Estimates, from a fitted model

For each compound: ML-estimated thermal conductivity [W/(cm K)]; ML-estimated atomic volume [Å^3]; ML-estimated bulk modulus [GPa]
Na5YbLi2F10 (sodium ytterbium lithium fluoride) | 0.0226 12.37 47.6
YSmS3 (yttrium samarium sulfide) | 0.0149 22.7 80
Cu3NbS3.74Se0.26 | 0.0331 20.4 43.9
RbAgSe (rubidium silver selenide) | 0.0088 28.4 28.1
MgSnSe3 (magnesium tin selenide) | 0.0152 25.0 44.1
O5Pr2S2Ti2 | 0.0278 15.57 119
Mg0.3Ca0.7O | 0.116 12.50 121
CrCuTe2 (chromium copper telluride) (R3m) | 0.0131 23.1 53
ordered Rb1.5Na0.5Te | 0.0096 42.8 14.5
SrCdAs2 (strontium cadmium arsenide) | 0.0127 25.2 51
LiBiSe2 (lithium bismuth selenide) | 0.0081 24.1 40.4
AsOsV (Pnma) | 0.089 14.79 189
Rb2Hg3Se4 (rubidium mercury selenide) | 0.00376 30.2 23.2
Ho3Fe5O12 (holmium iron oxide) | 0.054 11.79 163
Si3I0.1484N3.5616O0.22 | 0.213 11.87 193
ScIrSb | 0.094 19.22 140
Cu3NbTe3.48O0.52 | 0.0205 24.5 36.7
intermetallic CdCo | 0.243 16.00 102
AlSiTe3 | 0.0124 29.3 32.1
S0.9O0.1 (R-3) | 0.0167 24.4 9.6
Pd0.25Ti0.75O2 (palladium titanium oxide) | 0.059 10.67 192
BaCF6 | 0.0189 13.51 36.9
B3Ca4S10Sm (Cm) | 0.0122 21.4 49.6
Er2O21Si6Y2Yb2 | 0.0409 12.71 150
MgO0.3Se0.7 | 0.0343 17.74 76
Li3NO3Se | 0.0240 11.46 44.1
Rb4Ti2TcBr12Cl4 | 0.00455 32.1 11.8
ZnAgAs | 0.0157 18.55 75
Cu3NbS1.41Se2.59 | 0.0264 21.6 41.3
Se0.71S0.29 | 0.0135 26.8 13.2
ISbSe2 | 0.0085 31.0 19.5
Cu3NbS3.31Se0.69 | 0.0287 20.5 44.7